Machine-learning estimates, not calculations

We ran surrogate r²SCAN+rVV10 on Cu(111) bonded to C49-type TiSi₂(001) (remark: this method has passed no lab check, and failed one on pairs that react) and found that its ideal work of separation (W_sep) is 3 J/m².

When cubic LaPd₃(111)/β-Ta₂N(0001) is calculated with surrogate r²SCAN+rVV10, the separation work is 3.9 J/m².

We ran surrogate r²SCAN+rVV10 on cubic RhSi(110)/orthorhombic Nb₃B₄(001) and found that its separation work is 4.1 J/m².

We ran surrogate r²SCAN+rVV10 on Fm-3m ZrC(100) on Pm-3m LuPd(110) and found that its separation work is 2.3 J/m².

We ran surrogate r²SCAN+rVV10 on cubic Nb₃Sn(110)/cubic HfPdSn(110) (remark: this method failed a lab check: work of separation) and found that its separation work is 3.8 J/m².

We ran surrogate r²SCAN+rVV10 on orthorhombic CuTe(001)/tetragonal TiGa₃(112) and found that its separation work is 0.7 J/m².

When CsCl-type PrHg(100)/hexagonal MoN(10-10) is calculated with surrogate r²SCAN+rVV10, the separation work is 3.2 J/m².

When Ce(001) bonded to tetragonal zirconia-type ZrO₂(001) is calculated with surrogate r²SCAN+rVV10 (remark: this method failed a lab check: a work of adhesion's change between two substrates), the ideal work of separation (W_sep) is 1.9 J/m².

When trigonal MgBe₂N₂(10-11)/cubic NaBr(100) is calculated with surrogate r²SCAN+rVV10, the separation work is 0.3 J/m².

We ran surrogate r²SCAN+rVV10 on MAX-phase Ti₂AlN(0001)/orthorhombic Fe₃C(010) and found that its separation work is 4.9 J/m².

We ran surrogate r²SCAN+rVV10 on tetragonal ZnP₂(001)/tetragonal PtS(101) and found that its separation work is 1.3 J/m².

We ran surrogate r²SCAN+rVV10 on Cmcm ZrSi(001) on P63/mmc Os(10-11) and found that its separation work is 5 J/m².

When C15 HfMo₂(110)/marcasite-type NiSb₂(110) is calculated with surrogate r²SCAN+rVV10, the separation work is 3.8 J/m².

We ran surrogate r²SCAN+rVV10 on orthorhombic ZrPtGe(001)/L10 NbIr(110) and found that its separation work is 4.1 J/m².

When orthorhombic MgB₄(001)/orthorhombic GeS(100) is calculated with surrogate r²SCAN+rVV10, the separation work is 1.3 J/m².

We ran surrogate r²SCAN+rVV10 on α-V₃S(110)/CsCl-type PrHg(110) and found that its separation work is 2.1 J/m².

We ran surrogate r²SCAN+rVV10 on rhombohedral RbErS₂(10-14)/tetragonal AlGaAs₂(100) [zincblende (110)] and found that its separation work is 0.7 J/m².

When CuAu(101) bonded to N-terminated Ti₃AlN(111) is calculated with surrogate r²SCAN+rVV10 (remark: this method has passed no lab check, and failed one on pairs that react), the ideal work of separation (W_sep) is 2.4 J/m².

When orthorhombic Rb₂Se₃(010)/cubic CaO(100) is calculated with surrogate r²SCAN+rVV10, the separation work is 0.4 J/m².

When P6/mmm YSi2(11-20) on R-3m MoB2(01-12) is calculated with surrogate r²SCAN+rVV10, the separation work is 2.9 J/m².

When cubic ZrRh₃(110)/tetragonal Ti₂N(110) is calculated with surrogate r²SCAN+rVV10, the separation work is 5.4 J/m².

When cubic PtSn₂(110)/trigonal Ti₃O(0001) is calculated with surrogate r²SCAN+rVV10, the separation work is 3.1 J/m².

When fcc Pd(100)/bcc Na(100) is calculated with surrogate r²SCAN+rVV10, the separation work is 1.9 J/m².

When Cmcm CaAg(010) on Pm-3m TmTl(111) is calculated with surrogate r²SCAN+rVV10, the separation work is 1.6 J/m².